Estimated by a model fitted to DFT

When Be on Ga's site next to Ni on Ga's site in β-Ga2O3 [C2/m] is calculated with ML-HSE06, the energy released by the reaction Be_Ga(0) + Ni_Ga(0) → Be_Ga–Ni_Ga(0) is 0.55 eV.

When N substituting for O next to P on the Zr site in baddeleyite (ZrO2) is calculated with ML-HSE06, the binding energy with the Fermi level at the host's own trapped hole's level is 0.78 eV.

We ran ML-predicted HSE06 on the La vacancy paired with a Mn atom at an interstitial site in hexagonal La2O3 [P-3m1] (remark: shallow levels aren't counted) and found that its energy of the -1/-2 transition above the valence band top is 3.45 eV.

We ran surrogate HSE06 on a nearest-neighbor pair of a Ti atom occupying a Ga site and a Si atom occupying a N site in wurtzite GaN (remark: shallow levels aren't counted) and found that its transition level above valence band (+1/0) is 0.95 eV.

When the 1NN complex of Ge on the Al sublattice with Na at an interstitial site in wurtzite AlN is calculated with ML-HSE06, the binding energy associated with Ge_Al(-1) + Na_i(+1) + e⁻ → Ge_Al–Na_i(-1) is 1.3 eV.

We ran ML-predicted hybrid DFT (HSE06) on interstitial copper next to vanadium on the silicon site in 4H-carborundum and found that its binding energy (positive if they attract) (vanadium_Si(-1) + Cu_i(+1) → vanadium_Si–Cu_i(0)) is 1.29 eV.

When Na at an interstitial site adjacent to As on the Si sublattice in diamond cubic Si [Fd-3m] is calculated with ML-predicted HSE06, the binding energy of the pair in charge state +2 is -0.46 eV.

We ran ML-estimated r2SCAN on vacancy-mediated Mn diffusion in Al2O3 [R-3c] (corundum, on Al's site, paired with a vacancy of Al, charge -2) and found that its migration barrier is 2.61 eV.

When the Mn_i defect immediately neighbouring one Ni atom in an interstitial position in tetragonal SrTiO3 is calculated with surrogate HSE06 (remark: shallow levels aren't counted), the distance of the +2/+1 level below the conduction band is 0.74 eV.

When La substituting for Hf paired with P at a Hf site in monoclinic HfO2 is calculated with ML-predicted HSE06, the equilibrium binding energy at the conduction band's bottom is -0.06 eV.

When diffusing C interstitials [+4] in bixbyite In2O3 is calculated with estimated r2SCAN, the energy barrier for diffusion (excluding formation) is 1.74 eV.

We ran estimated HSE06 on a single Ca atom replacing Zr with one Mn atom in place of a host Zr atom as its nearest neighbour in Hf0.5Zr0.5O2 in hafnia's polar orthorhombic form, with Hf and Zr in alternate (001) planes and found that its pair binding energy at total charge -4 is -0.49 eV.